Estimates from a network trained on simulations (not simulated directly)

Sr9Mg6Al10N20 (P1) | ML-r2SCAN shifted to the HSE06 gap | long-wavelength refractive-index anisotropy: 0.032
C8H4O8Sn2 (P-1) | ML-r2SCAN+rVV10 shifted to the HSE06 gap | long-wavelength refractive-index anisotropy: 0.233
K2P2O6 (Immm) | ML-r2SCAN+rVV10 shifted to the HSE06 gap | long-wavelength refractive-index anisotropy: 0.035
NaGeSbSe3 (P3m1) | ML-r2SCAN+rVV10 shifted to the HSE06 gap | long-wavelength refractive-index anisotropy: 0.46
TeSeBr4F4 (P-31m) | ML-r2SCAN+rVV10 shifted to the HSE06 gap | long-wavelength refractive-index anisotropy: 0.37
KAl7H7I14Br (P6_3/mmc) | ML-r2SCAN+rVV10 shifted to the HSE06 gap | long-wavelength refractive-index anisotropy: 0.0192
LaBi3F12 (P2_1/c) | ML-r2SCAN+rVV10 shifted to the HSE06 gap | long-wavelength refractive-index anisotropy: 0.0266
LuBiBr6 (C2) | ML-r2SCAN+rVV10 shifted to the HSE06 gap | long-wavelength refractive-index anisotropy: 0.051